Machine-learning estimates, not calculations

## half-Heusler LiZnN(100)/tetragonal BaS$_{3}$(001) stack
ML-estimated r²SCAN+rVV10 results
separation work: 1.04 J m⁻²

## cubic La(100)/cubic Cu$_{3}$Au(111) stack
ML-estimated r²SCAN+rVV10 results
separation work: 2.58 J m⁻²

## hexagonal Zr$_{3}$Al$_{3}$C$_{5}$(0001)/rhombohedral PdCoO$_{2}$(01$\bar{1}$5) stack
ML-estimated r²SCAN+rVV10 results
separation work: 3.57 J m⁻²

## olivine-type BeAl$_{2}$O$_{4}$(010)/monazite NdPO$_{4}$(010) stack
ML-estimated r²SCAN+rVV10 results
separation work: 1.12 J m⁻²